Machine-learning estimates for real and hypothetical materials

| Crystal | Symmetry | Case | Method | E_surf [J/m2] |
|---|---|---|---|---|
| tetragonal Cu1 Mg2 Pt1 (212) surface | P4/mmm | - | ML-DFT (r2SCAN) | 1.29 |
| rhombohedral Na1 O3 Ta1 (10-11) surface | R-3 | - | ML-r²SCAN+rVV10 | 0.89 |
| orthorhombic Ge2 Li3 Sn1 (101) surface | Cmcm | - | ML-DFT (r2SCAN) | 0.53 |
| Ag2HgGeS4 | Pmn21 | (110) surface | ML-r²SCAN+rVV10 | 0.32 |